Surrogate-model predictions for known or invented materials (not calculations):

Task: estimate the ML-DFT (r2SCAN) result for cobalt-chromium-titanium-boron glass (73 at.% Co, 9 at.% Cr, 6 at.% Ti and 12 at.% B) (remark: a learned potential made the glass; the modulus is about 15% above a fully relaxed glass's).
Answer: modulus of elasticity in tension 161 GPa

Q: What does ML-r²SCAN with HSE06 band edges give for a Hf3Rh5 contact on SiGe(001) (remark: this method failed a lab check)?
A: The n-type Schottky barrier is 0.69 eV.

Q: What does ML-DFT (r2SCAN) give for KTh2Si6N11 (P4bm)?
A: The average electron effective mass is 2.47 m_0.

Q: What does ML-r²SCAN+rVV10 with HSE06 band edges give for CuPd(110) on a NaTaO3(001) (orthorhombic perovskite type) substrate?
A: The n-type Schottky barrier is 0.56 eV.